Surrogate-model predictions

Task: estimate the ML-predicted HSE06 result for a single In atom replacing Mg adjacent to substitutional In on the Mg site in MgO [Fm-3m] (remark: shallow levels aren't counted).
Answer: thermodynamic +2/+1 level above the valence band 5.59 eV

Q: What does ML-predicted HSE06 give for the nearest-neighbour configuration of Ag occupying one Al site and C on the Al sublattice in sapphire (Al2O3) (remark: shallow levels aren't counted)?
A: The +2/+1 thermodynamic level (from VBM) is 0.44 eV.

Q: What does estimated HSE06 give for the nearest-neighbour pair of Na occupying one Ga site and Ba on the In sublattice in CuAu-I ordered InGaAs2 [P-4m2] (an ordered alloy) (remark: shallow levels aren't counted)?
A: The E(-1/-2) − E_VBM is 0.56 eV.

Task: estimate the ML-predicted HSE06 result for Nb in place of one B atom next to an extra, interstitial H atom in cubic BAs [F-43m] (remark: shallow levels aren't counted).
Answer: transition level above valence band (+1/0) 1.12 eV

Q: What does ML-estimated HSE06 hybrid DFT give for a defect pair of a substitutional Y impurity at the B site and vanadium at an interstitial site in h-BN [P6_3/mmc, no. 194] (remark: shallow levels aren't counted)?
A: The transition level above valence band (0/-1) is 4.98 eV.

Q: What does ML-estimated HSE06 give for the 1NN complex of an interstitial Ni atom with the Zn-on-Zr substitution in zircon, ZrSiO4 (remark: shallow levels aren't counted)?
A: The 0/-1 thermodynamic level (from VBM) is 3.41 eV.

Q: What does ML-predicted HSE06 give for the 1NN complex of Ca substituting for In with the Te-on-O substitution in cubic In2O3 (remark: shallow levels aren't counted)?
A: The position of the +3/+1 level above the VBM is 1.28 eV.

Task: estimate the ML-predicted HSE06 result for P at an O site beside Lu replacing a Zr atom in monoclinic ZrO2 (remark: shallow levels aren't counted).
Answer: +1/0 level, VBM-referenced 2.78 eV

Q: What does ML-HSE06 give for a single P atom replacing Te directly beside a single C atom replacing Te in zinc-blende ZnTe (remark: shallow levels aren't counted)?
A: The -1/-3 level relative to the VBM is 0.68 eV.

Q: What does ML-HSE06 give for S on the O site next to a C interstitial in α-quartz SiO2 (remark: shallow levels aren't counted)?
A: The thermodynamic charge transition level (+2/+1) from the valence band is 2.37 eV.

Q: What does ML-predicted HSE06 give for the Se_P-C_i pair in zinc-blende InP [F-43m] (remark: shallow levels aren't counted)?
A: The energy of the +1/0 transition above the valence band top is 0.87 eV.

Task: estimate the estimated HSE06 result for the B_Hf-Nb_Hf pair in monoclinic HfO2 (remark: shallow levels aren't counted).
Answer: thermodynamic 0/-1 level above the valence band 4.13 eV

Q: What does ML-predicted HSE06 give for Cd on Ga's site next to Ga on As's site in zinc-blende GaAs (remark: shallow levels aren't counted)?
A: The ε(-1/-2) referenced to the valence band edge is 1.18 eV.

Task: estimate the ML-predicted HSE06 result for N replacing an O atom paired with interstitial C in rutile SnO2 [P42/mnm] (remark: shallow levels aren't counted).
Answer: +3/+1 level relative to the VBM 2.11 eV

Task: estimate the ML-HSE06 result for substitutional In on the Al site directly beside one Be atom in an interstitial position in wurtzite AlN (remark: shallow levels aren't counted).
Answer: +2/0 thermodynamic level (from VBM) 3.74 eV

Q: What does surrogate HSE06 give for a complex of Fe replacing a Sr atom and substitutional In on the Ti sublattice in tetragonal SrTiO3 (remark: shallow levels aren't counted)?
A: The position of the +1/0 level above the VBM is 0.46 eV.